Estimated by a model fitted to DFT

Task: estimate the ML-r2SCAN+rVV10 result for Ce (111) deposited on B-terminated HfB$_{2}$ (0001) (remark: this method has passed no lab check, and failed one on pairs that react).
Answer: reversible work per unit area to separate the interface into two free surfaces 5.69 J/m^2

Task: estimate the ML-r2SCAN+rVV10 result for P-4m2 HgCdTe2(112) [zincblende (110)] on Pnnm OsAs2(101).
Answer: work per unit area to separate the interface into two free surfaces 1.06 J/m^2